Properties predicted by machine learning for possibly hypothetical materials (not calculations).

## Na(110) on Ga2O3(0001) (corundum structure)
ML-r²SCAN+rVV10 with HSE06 band edges results
barrier height Φ$_{Bn}$: 0.39 eV

## Zn(0001) on BeO(10−10) (wurtzite structure)
ML-r²SCAN+rVV10 with HSE06 band edges results
barrier height Φ$_{Bn}$: 4.86 eV

## Cr(110) on top of TeO$_{2}$(101)
ML-r²SCAN+rVV10 with HSE06 band edges results
barrier height Φ$_{Bn}$: 1.63 eV

## Pb(111) on top of LaAlO$_{3}$(10$\bar{1}$4)
ML-r²SCAN+rVV10 with HSE06 band edges results
barrier height Φ$_{Bn}$: 1.41 eV

## Pb(111) on top of Sr-terminated SrHfO$_{3}$(010)
ML-r²SCAN+rVV10 with HSE06 band edges results
barrier height Φ$_{Bn}$: 2.75 eV

## Cd(0001) on YF3(010) (β-YF3 structure)
ML-r²SCAN+rVV10 with HSE06 band edges results
barrier height Φ$_{Bn}$: 3.36 eV

## Ni(111) on top of ScPO$_{4}$(100)
ML-r²SCAN+rVV10 with HSE06 band edges results
barrier height Φ$_{Bn}$: 2.25 eV

## Ni(111) on top of Ta$_{2}$O$_{5}$(110)
ML-r²SCAN+rVV10 with HSE06 band edges results
barrier height Φ$_{Bn}$: 1.87 eV

## Hf(0001) on top of Sr-terminated SrZrO$_{3}$(101)
ML-r²SCAN+rVV10 with HSE06 band edges results
barrier height Φ$_{Bn}$: 0.74 eV

## Tl(0001) on TiO2-ended SrTiO3(001) (cubic perovskite structure)
ML-r²SCAN+rVV10 with HSE06 band edges results
barrier height Φ$_{Bn}$: 0.17 eV

## Rh(111) on top of Ta$_{2}$O$_{5}$(110)
ML-r²SCAN+rVV10 with HSE06 band edges results
barrier height Φ$_{Bn}$: 2.14 eV

## AgMg(110) on top of BaF$_{2}$(111)
ML-r²SCAN+rVV10 with HSE06 band edges results
barrier height Φ$_{Bn}$: 2.24 eV